- delafossite PtCoO₂(011̄2) deposited on rock-salt MgO(100): ML-r²SCAN+rVV10 with HSE06 band edges (remark: this method failed a lab check) Schottky barrier to the conduction band 3.98 eV
- hexagonal Tb(0001)/cubic BaSnO₃(100): ML-r²SCAN+rVV10 (remark: this method failed a lab check) W_sep 4.17 J m-2
- CsK₃ZnO₃ (No. 15): ML-DD-RSH-CAM with spin-orbit coupling predicted E_gap 5.21 eV
- Li2Ba3V2O7Br4 (C2/m): ML-r2SCAN effective mass of holes 3.4 mₑ
- (010) Ti₂MnZn₃Fe₂ surface (No. 12): ML-RPBE DFT-RPBE adsorption energy E_ads of H -0.63 eV
- CsNaZn₂O₃ (No. 25): ML-r2SCAN CBM effective mass 0.31 mₑ
- (101̄) GeIn surface (No. 12): an ML model of the study of adsorption in HSE06 (starting from r²SCAN's structures) adsorption energy E_ads of CO calculated with the HSE06 hybrid functional -0.24 eV
- Cd₂Ag₄Ge₃Te₄S₆ (No. 2): ML-r2SCAN rigidity modulus 12.8 GPa
- GeO2 (P42/mnm), Sb on Ge's site, in the growth that favours it most: ML-r²SCAN with HSE06 band edges (remark: further charges may be stable) defect formation energy with EF halfway between the VBM and CBM -0.24 eV
- Y₄Sb₂S₉ (No. 12): ML-r²SCAN+rVV10 predicted E_gap 1.51 eV
- Bi₂MgTiO₆ (bismuth magnesium titanate) (No. 146): ML-r2SCAN (remark: without LO-TO splitting) top zone-centre optical mode 704 cm⁻¹
- glassy GeSiAsS (atomic ratio Ge:Si:As:S = 20:41:10:29): ML-r²SCAN+rVV10 (remark: a learned potential made the glass) gravimetric density 3.11 g/cm^3
- (112̄) Cu₂Mo₂Te₅ surface (No. 11): an ML model of the study of adsorption in HSE06 (starting from r²SCAN+rVV10's structures) H adsorption energy (HSE06) 0.10 eV
- Nb₅V₇O₃₀ (No. 3): ML-r²SCAN+rVV10 enthalpy of formation -2.67 eV/atom
- tetragonal Zr₂Ni(110) deposited on β-BeO₂H₂(101): ML-r²SCAN+rVV10 with HSE06 band edges (remark: this method failed a lab check) Schottky barrier to the conduction band 1.81 eV
- rutile RuO₂(100)/CsCl-type ThTe(110): ML-r²SCAN+rVV10 (remark: this method failed a lab check) W_sep 4.33 J m-2